# Neural-network predictions for real and hypothetical materials

With ML-r2SCAN+rVV10, we obtain for AgCdZnTe3 (silver cadmium zinc telluride) in P-3m1 a predicted band gap of 0.00 eV. With ML-r2SCAN+rVV10, we obtain for Sr2MgAg3Bi4 intermetallic in Pmma a predicted band gap of 0.00 eV. Calculations on SrMgZn intermetallic in C2/m with ML-r²SCAN yield a predicted band gap of 0.00 eV. With ML-r2SCAN+rVV10, we obtain for CsYGeCl6 in P312 a predicted band gap of 4.25 eV. Calculations on Mn8FeCo3Ge4N4 in R3m with ML-r²SCAN yield a predicted band gap of 0.00 eV. With ML-r²SCAN, we obtain for AlNb3(PO4)6 in P21 a predicted band gap of 3.58 eV. Calculations on Mg4In7NiIr7Au in Fddd with ML-r²SCAN yield a predicted band gap of 0.00 eV. With ML-r²SCAN, we obtain for SrNiGa3 intermetallic in I4mm a predicted band gap of 0.00 eV. Calculations on Sc2ZrRu intermetallic in Fm-3m with ML-r²SCAN yield a predicted band gap of 0.00 eV. Calculations on Y6B14Ir9Pd10 in P-3m1 with ML-r²SCAN yield a predicted band gap of 0.00 eV. With ML-r2SCAN+rVV10, we obtain for TiSiOF6 in P21/c a predicted band gap of 4.28 eV. With ML-r²SCAN, we obtain for K3Ca3Cu2BiO8 in P3 a predicted band gap of 0.71 eV. With ML-r²SCAN, we obtain for IrAs2Se in P21/c a predicted band gap of 0.00 eV. With ML-r2SCAN+U, we obtain for cubic Ni3B7O13Cl boracite a predicted band gap of 3.49 eV. Calculations on Ba3Pd9Ge2 in Immm with ML-r²SCAN yield a predicted band gap of 0.00 eV. Calculations on KNa3Cu2P2 (potassium sodium copper phosphide) in Pm with ML-r²SCAN yield a predicted band gap of 0.91 eV.